A fitted model's guesses

Ni$_7$BiAs$_2$ (nickel bismuth arsenide) (I4/mmm, tetragonal) by ML-DFT-r2SCAN -> ħω_p 3.94 eV
Hf5 La3 Mg3 Rh6 Si6 (Pmmn, orthorhombic) by ML-DFT-r2SCAN -> ħω_p 2.18 eV
RbTlMn$_2$Cl$_4$ (rubidium thallium manganese chloride) (I222, orthorhombic) by ML-DFT-HSE06 -> estimated energy gap 4.21 eV
aluminum zirconium calcium hafnium oxynitride glass (Al$_{0.63}$Zr$_{0.14}$Ca$_{0.14}$Hf$_{0.09}$O$_{1.222}$N$_{0.216}$) by ML-r2SCAN with HSE06's shift (remark: a learned potential made the glass; this method failed a lab check) -> estimated Tauc bandgap E$_g$ 4.54 eV
amorphous La16Se79S5 by ML-r2SCAN+rVV10 (remark: a learned potential made the glass) -> E 20.4 GPa
monolayer MoSSe (S side down) on ZrC(100) by ML-r2SCAN+rVV10 -> unrelaxed work of separation W$_{sep}$ 0.64 J/m^2
double perovskite Ca2FeMoO6, V_O× center, O-rich by ML-r2SCAN+rVV10 -> E$_f$ 4.74 eV
Ba4P2ClF (R-3m) by ML-r2SCAN+rVV10 -> average electron effective mass 0.50 m_e
Ba0.5Sr0.5HfO3/SrTiO3 on NdScO3(001) by an ML model of a dielectric-dependent hybrid+SOC (remark: this method failed a lab check) -> CBO (SrTiO$_3$ − Ba$_{0.5}$Sr$_{0.5}$HfO$_3$) -1.86 eV
Zr$_5$Si$_3$/CdS(10-10) interface by ML-DFT-r2SCAN -> energy per unit interface area -0.47 J/m^2
Ni1 Pd3 Te12 (P4/mmm, tetragonal) by ML-DFT-r2SCAN -> bulk modulus 61 GPa
KBa$_2$AlTe$_4$ (potassium barium aluminum telluride) (Pnma, orthorhombic) by ML-r2SCAN+rVV10 -> hole mass 0.93 m_e
YRuO$_4$ (yttrium ruthenium oxide) (P2$_1$/c, monoclinic), (10-1) facet, from the bulk band edges by ML-DFT-HSE06 -> E$_{vac}$ − E$_{VBM}$ 7.17 eV
Sr-Cd-In-Hg compound Sr$_2$Cd$_2$InHg$_4$ (C2/m, monoclinic), neutral Cd vacancy defect, Cd-rich by ML-DFT-r2SCAN -> E$_f$ 0.50 eV
Mo$_2$InC (molybdenum indium carbide) (Imm2, orthorhombic) by ML-r2SCAN+rVV10 -> bulk modulus 193 GPa
(101)-oriented ordered AgGaTe$_{0.5}$S$_{1.5}$ surface (C2, monoclinic) by an ML model of the study of adsorption in HSE06 (starting from r2SCAN's structures) -> HSE06 adsorption energy of OH 0.69 eV